A fitted model's guesses for known or invented materials:

- NaErMo2O8 in I-4, point defect Vac_{O}⁰, oxygen chemical potential at its upper limit: ML-r2SCAN ΔEf 4.90 eV
- Ca4CdSe5 in R3m, point defect Vac_{Se}⁰, selenium chemical potential at its upper limit: ML-r2SCAN+rVV10 ΔEf 3.36 eV